Within ML-r²SCAN+rVV10, Pm-3m AuZn(110) on I4/mcm Ta2Si(211), fit 3 (remark: this method failed a lab check) is found to have a work of interfacial separation of 3.21 J m-2.
amorphous As61La33Mg6 oxynitride with 13% N was studied in ML-HSE06 (remark: a learned potential made the glass), where its predicted bandgap with tail states equals 4.11 eV.
Within ML-r2SCAN, O in Ag at 700 K is found to have a grain-boundary segregation free energy ΔG_seg of -0.34 eV.
Within ML-r2SCAN, Pd3P on 4H-SiC(000-1) is found to have an areal energy density of the interface of 1.10 J m-2.
Within ML-r²SCAN+rVV10 with HSE06 band edges, Vac_Ti in Ba4 Sb4 Ti1 (P4_2/nmc, tetragonal) (remark: further charges may be stable) is found to have a (0/−) defect level above the top of the valence band of 0.59 eV.
Fm-3m NaBr(110) on Immm CsS(101), fit 2 was studied in ML-r²SCAN+rVV10 with HSE06 band edges, where its barrier height for holes going from the film to the substrate equals -1.99 eV.
Within ML-r²SCAN+rVV10, amorphous titanium germanium tantalum oxide (Ti0.71Ge0.22Ta0.07O2.035) (remark: a learned potential made the glass) is found to have an E_form of -2.92 eV per atom.
The (11-1) surface of SrZnGe2 (P21/m) was studied in ML-r2SCAN, where its surface energy per unit area equals 0.66 J m-2.